Machine-learning estimates, not calculations

Crystal, Functional, Remark, W_sep [J/m2]
Nb3Au(100) deposited on YAg(110), ML-estimated r2SCAN+rVV10, -, 3.13
P6/mmm ThNi2(0001) on R-3m KTbS2(0001), ML-estimated r2SCAN+rVV10, this method failed a lab check: work of separation, 0.51
Imm2 Cu2SnTe3(101) on P-3m1 ZrSe2(0001), ML-estimated r2SCAN+rVV10, this method failed a lab check: work of separation, 0.37
Dy2O3(110) deposited on trigonal La2O3(01-11), ML-estimated r2SCAN+rVV10, -, 1.43
cubic TaN(100) deposited on CuFeO2(01-12), ML-estimated r2SCAN+rVV10, this method failed a lab check: work of separation, 2.03
Zn2SnO4(010) [spinel (110)] deposited on ZrCoBi(110), ML-estimated r2SCAN+rVV10, -, 3.17
CaCO3(0001) deposited on MoSe2(0001), ML-estimated r2SCAN+rVV10, -, 0.28
cubic C(100) deposited on CaPdF6(11-20), ML-estimated r2SCAN+rVV10, -, 2.03
Sr(111)/CaMoO4(112), ML-estimated r2SCAN+rVV10, this method failed a lab check: a work of adhesion's change between two substrates, 1.22
TaC(100) deposited on PbS(111), ML-estimated r2SCAN+rVV10, this method failed a lab check: work of separation, 0.58
ZnF2(110) deposited on Ca2SnO4(101), ML-estimated r2SCAN+rVV10, -, 1.2
Cmcm TaB(001) on Pbcn FeAl3Si2(110), ML-estimated r2SCAN+rVV10, -, 4.05